Estimated by a model fitted to DFT

formula & case & theory & binding energy for E_F pinned at the conduction band's bottom [eV] \\
\hline
α-Al2O3 & complex of the Sn_Al substitutional defect and substitutional La on the Al site at nearest-neighbour separation & ML-HSE06 & 0.39 \\